# Approximate values from a learned model

ML-r2SCAN meta-GGA predicts that a neutral V_{O} center in Ag2InBiO4 (space group #10) (under oxygen-rich conditions) has a ΔEf of 2.86 eV.
ML-r2SCAN meta-GGA predicts that a neutral V_{O} center in Ba8ZrSn7O24 (space group #107) (under oxygen-rich conditions) has a ΔEf of 4.41 eV.